Learned estimates of DFT results for materials that may not exist:

Within ML-r2SCAN+rVV10, BaAtF in P4/nmm is found to have a conduction-band effective mass of 0.46 m₀.

A neutral O vacancy in Mg3PtO2(BO3)2 in C2/m (O-rich) was studied in ML-DFT-r2SCAN, where its formation energy equals 3.44 eV.

amorphous Si46La43Ta11 oxynitride with 17% N was studied in an ML model of a learned potential, where its ρ_mass equals 5.09 g/cm3.

Within ML-DFT-HSE06, ordered Cd0.75Zn0.25Te in I-42m is found to have an estimated energy gap of 1.70 eV.

ScAg4 on AlSb(110) was studied in ML-DFT-r2SCAN, where its interfacial energy equals 0.38 J/m².

Within ML-r2SCAN+rVV10, Sn3Cs3As in P42/nmc is found to have a shear elastic modulus of 7.2 GPa.

amorphous Al0.68Hf0.17La0.15O0.929N0.437 was studied in ML-DFT-r2SCAN (remark: a learned potential made the glass), where its dielectric constant κ (static) equals 14.2.

The Ho_Ba defect in TiBa2S4 in Pnma (growth conditions most conducive to defect formation) was studied in ML-r2SCAN+rVV10 with HSE06 band edges (remark: further charges may be stable), where its defect formation energy E^f for a mid-gap Fermi level equals 0.91 eV.

amorphous (SiO2)0.942(In2O3)0.058 was studied in ML-DFT-r2SCAN (remark: a learned potential made the glass), where its dielectric constant κ (static) equals 4.61.

The Pd–Zn antisite pair in Zn3PdLa2 in Pmm2 (charge: 0) was studied in ML-DFT-r2SCAN, where its energy cost of swapping two nearby atoms equals 0.09 eV.

Within ML-DFT-HSE06, substitutional vanadium on the Cd site in Cd3Se2S in Cc (remark: further charges may be stable) is found to have a (+1/0) CTL above the VBM of 1.35 eV.

Within ML-r2SCAN+rVV10, the B20H24N2O14Rb2(104) surface in P-1 (from the bulk band edges) is found to have a VBM depth below vacuum of 6.66 eV.